Machine-learning estimates, not calculations

crystal	functional	remark	work of separation [J/m^2]
tetragonal Pa (110)/monoclinic Bi2Se3O10 (110)	ML-predicted r²SCAN+rVV10	this method failed a lab check: work of separation	6.48
tetragonal Ta2B (001)/cubic PtAs2 (100)	ML-predicted r²SCAN+rVV10	this method failed a lab check: work of separation	3.9
cubic NaCl (100)/cubic NaF (100)	ML-predicted r²SCAN+rVV10	-	0.24
cubic HoTl (100)/tetragonal W5Si3 (110)	ML-predicted r²SCAN+rVV10	-	3.55
tetragonal Ba2Nb5O9 (001)/orthorhombic FeSe2 (101)	ML-predicted r²SCAN+rVV10	this method failed a lab check: work of separation	1.25
Cmcm CaAg(010) on P-3m1 CaZn2As2(0001)	ML-predicted r²SCAN+rVV10	this method failed a lab check: work of separation	1.23
Pm-3m FeNi3(100) on R32 Ni3Se2(11-20)	ML-predicted r²SCAN+rVV10	-	3.66
hexagonal AuSn (10-11)/hexagonal CdSe (10-10)	ML-predicted r²SCAN+rVV10	this method failed a lab check: work of separation	0.8
tetragonal Cu2HgGeS4 (110)/cubic La2Zr2O7 (110)	ML-predicted r²SCAN+rVV10	-	0.65
orthorhombic NbB (111)/cubic VIr3 (110)	ML-predicted r²SCAN+rVV10	-	6.55
Fm-3m Ni(100) on P6/mmm YSi2(11-20)	ML-predicted r²SCAN+rVV10	-	3.79
cubic Ni3Si (100)/rhombohedral BaNiF6 (10-10)	ML-predicted r²SCAN+rVV10	this method failed a lab check: work of separation	2.21
Pd (001)/MnP-structured NiSi (210)	ML-predicted r²SCAN+rVV10	this method has passed no lab check, and failed one on pairs that react	4
tetragonal CaCrO4 (100)/tetragonal HgCdTe2 (100) [zincblende (110)]	ML-predicted r²SCAN+rVV10	-	0.49
tetragonal ZrAl3 (001)/tetragonal BaNb4O6 (001)	ML-predicted r²SCAN+rVV10	-	2.24
R-3c RhF3(01-12) on P63mc AlN(11-20)	ML-predicted r²SCAN+rVV10	-	2.59